Machine-learning estimates, not calculations

pyrite-type PdSb<sub>2</sub>(111)/hexagonal Ti<sub>2</sub>AlC(0001) junction
functional: ML-r²SCAN+rVV10
work per unit area to separate the interface into two free surfaces: 3.42 J/m²

cubic InAs(110)/monoclinic SrSiO<sub>3</sub>(100) junction
functional: ML-r²SCAN+rVV10
work per unit area to separate the interface into two free surfaces: 0.65 J/m²

trigonal Ag<sub>2</sub>F(10-10)/TaN(11-20) [P-62m] junction
functional: ML-r²SCAN+rVV10
work per unit area to separate the interface into two free surfaces: 1.33 J/m²

tetragonal Hf<sub>3</sub>Si<sub>2</sub>(110)/cubic Ni<sub>3</sub>Ge(110) junction
functional: ML-r²SCAN+rVV10
work per unit area to separate the interface into two free surfaces: 5.55 J/m²

MAX-phase Ti<sub>2</sub>GaN(0001)/cubic LaPd<sub>3</sub>(110) junction
functional: ML-r²SCAN+rVV10
work per unit area to separate the interface into two free surfaces: 4.19 J/m²

bct In(101)/rhombohedral B<sub>6</sub>P(10-11) junction
functional: ML-r²SCAN+rVV10
remark: this method failed a lab check: work of separation
work per unit area to separate the interface into two free surfaces: 2.2 J/m²

Fm-3m Pd(100) on Fm-3m NiSi2(111)
functional: ML-r²SCAN+rVV10
work per unit area to separate the interface into two free surfaces: 4.13 J/m²

R-3m AgScO2(0001) on F-43m BP(111)B
functional: ML-r²SCAN+rVV10
work per unit area to separate the interface into two free surfaces: 2.37 J/m²

MgCu2-type ZrW<sub>2</sub>(100)/α-Tl(10-10) junction
functional: ML-r²SCAN+rVV10
work per unit area to separate the interface into two free surfaces: 2.52 J/m²

Fm-3m Pd(111) on P6/mmm SrPd5(10-10)
functional: ML-r²SCAN+rVV10
work per unit area to separate the interface into two free surfaces: 2.93 J/m²

Nb<sub>2</sub>O<sub>5</sub>(100) with a Nb(110) overlayer
functional: ML-r²SCAN+rVV10
remark: this method failed a lab check: a work of adhesion's change between two substrates
reversible work per unit area to separate the interface into two free surfaces: 3 J/m²

cubic Co<sub>2</sub>MnSi(111)/NaCl-type PaN(111) junction
functional: ML-r²SCAN+rVV10
work per unit area to separate the interface into two free surfaces: 4.73 J/m²

monoclinic CoGe(100)/tetragonal AgYTe<sub>2</sub>(001) junction
functional: ML-r²SCAN+rVV10
remark: this method failed a lab check: work of separation
work per unit area to separate the interface into two free surfaces: 0.99 J/m²

CsCl-type TbMg(110)/cubic TiC(100) junction
functional: ML-r²SCAN+rVV10
work per unit area to separate the interface into two free surfaces: 2.35 J/m²

tetragonal TeO<sub>2</sub>(101)/trigonal GaAsO<sub>4</sub>(0001) junction
functional: ML-r²SCAN+rVV10
work per unit area to separate the interface into two free surfaces: 1.33 J/m²

RuB<sub>2</sub>(210) with a Pt<sub>3</sub>Sn(111) overlayer
functional: ML-r²SCAN+rVV10
remark: this method has passed no lab check, and failed one on pairs that react
reversible work per unit area to separate the interface into two free surfaces: 3.25 J/m²

Im-3m Nb(110) on R-3m RbLuO2(10-14)
functional: ML-r²SCAN+rVV10
remark: this method failed a lab check: work of separation
work per unit area to separate the interface into two free surfaces: 0.9 J/m²

P63mc AlN(10-10) on R-3m AgScO2(01-12)
functional: ML-r²SCAN+rVV10
work per unit area to separate the interface into two free surfaces: 1.58 J/m²

Ag(111) on CeO2(110) (fluorite structure)
functional: ML-r²SCAN+rVV10
remark: this method failed a lab check: a work of adhesion's change between two substrates
reversible work per unit area to separate the interface into two free surfaces: 0.85 J/m²

Fd-3m ScNi2(110) on Pm-3m Ca3SnO(110)
functional: ML-r²SCAN+rVV10
remark: this method failed a lab check: work of separation
work per unit area to separate the interface into two free surfaces: 2.11 J/m²

hexagonal LiPd(10-10)/orthorhombic CaZrO<sub>3</sub>(010) junction
functional: ML-r²SCAN+rVV10
remark: this method failed a lab check: work of separation
work per unit area to separate the interface into two free surfaces: 1.7 J/m²

hexagonal YCu<sub>5</sub>(0001)/trigonal Ag<sub>2</sub>BaS<sub>2</sub>(10-11) junction
functional: ML-r²SCAN+rVV10
remark: this method failed a lab check: work of separation
work per unit area to separate the interface into two free surfaces: 1.31 J/m²

Fd-3m LaRu2(100) on Fm-3m Al(110)
functional: ML-r²SCAN+rVV10
work per unit area to separate the interface into two free surfaces: 3.73 J/m²

P-6m2 LiPd(10-10) on R-3m B6As(01-12)
functional: ML-r²SCAN+rVV10
remark: this method failed a lab check: work of separation
work per unit area to separate the interface into two free surfaces: 2.87 J/m²

hexagonal NiAs(10-10)/hexagonal Tc(0001) junction
functional: ML-r²SCAN+rVV10
work per unit area to separate the interface into two free surfaces: 3.08 J/m²

Fm-3m HfN(100) on P6/mmm NbAu2(10-10)
functional: ML-r²SCAN+rVV10
work per unit area to separate the interface into two free surfaces: 2.83 J/m²

Pm-3m Pd3Sn(110) on P-4m2 Ga2AsP(100) [zincblende (110)]
functional: ML-r²SCAN+rVV10
remark: this method failed a lab check: work of separation
work per unit area to separate the interface into two free surfaces: 2.23 J/m²

cubic CoSi(110)/cubic Fe(100) junction
functional: ML-r²SCAN+rVV10
work per unit area to separate the interface into two free surfaces: 3.86 J/m²

I4/mcm Co2B(110) on Fddd TiSi2(001)
functional: ML-r²SCAN+rVV10
work per unit area to separate the interface into two free surfaces: 4.68 J/m²

anti-ThCr2Si2-type Gd<sub>2</sub>BiO<sub>2</sub>(101)/orthorhombic Sb<sub>2</sub>Se<sub>3</sub>(100) junction
functional: ML-r²SCAN+rVV10
remark: this method failed a lab check: work of separation
work per unit area to separate the interface into two free surfaces: 0.59 J/m²

Ta(110) on VC(001) (rock salt structure)
functional: ML-r²SCAN+rVV10
remark: this method has passed no lab check, and failed one on pairs that react
reversible work per unit area to separate the interface into two free surfaces: 4.62 J/m²

B2 TlCl(110)/rhombohedral NaRhO<sub>2</sub>(0001) junction
functional: ML-r²SCAN+rVV10
work per unit area to separate the interface into two free surfaces: 0.94 J/m²